ML estimates for materials that may not exist (not simulated directly)

monoclinic Pa2Zn2Hg4I9Cl (Cm, no. 8) was studied in ML-r²SCAN+rVV10 shifted to the HSE06 gap, where its birefringence at 589 nm equals 0.4.
Within ML-r²SCAN+rVV10, monoclinic CaNi4PtS12 (C2/m, no. 12) is found to have a max. atomic-sphere spin moment m_s of 1.2 μB.